crystal; theory; remark; electron barrier [eV]
LaPb3 in contact with Ge(111); ML-r2SCAN with HSE06 band edges; this method failed a lab check; 0.4
IrSn2 in contact with Si(111); ML-r2SCAN with HSE06 band edges; this method failed a lab check; 0.7
WGe2 in contact with AlGaN2(000-1); ML-r2SCAN with HSE06 band edges; this method failed a lab check; 1.5
Nb3Ga on Si(110), with segregated Zn; ML-r2SCAN with HSE06 band edges; this method failed a lab check; 0.4
Hf5Si3 in contact with β-Ga2O3(001); ML-r2SCAN with HSE06 band edges; this method failed a lab check; -0.1
TiCu2Al in contact with GaAs(110); ML-r2SCAN with HSE06 band edges; this method failed a lab check; 0.4
Lu5Si3 in contact with Si(110), with Sb segregation; ML-r2SCAN with HSE06 band edges; this method failed a lab check; 0.3
ScCu in contact with AlGaN2(000-1); ML-r2SCAN with HSE06 band edges; this method failed a lab check; 1.2
NbC in contact with GaAs(110); ML-r2SCAN with HSE06 band edges; this method failed a lab check; 0.5
YB12 in contact with Ga2AsP(110); ML-r2SCAN with HSE06 band edges; this method failed a lab check; 0.8
LaIr2 on InP(110); ML-r2SCAN with HSE06 band edges; this method failed a lab check; 0.2
RuB2 in contact with Si(111); ML-r2SCAN with HSE06 band edges; this method failed a lab check; 0.6
Nb3Ga on InAs(001); ML-r2SCAN with HSE06 band edges; this method failed a lab check; -0.4
NbGe2 on β-Ga2O3(100); ML-r2SCAN with HSE06 band edges; this method failed a lab check; 0.7
PdBi2 on AlSb(110); ML-r2SCAN with HSE06 band edges; this method failed a lab check; 1.0
Ir2Si in contact with InAs(110); ML-r2SCAN with HSE06 band edges; this method failed a lab check; -0.5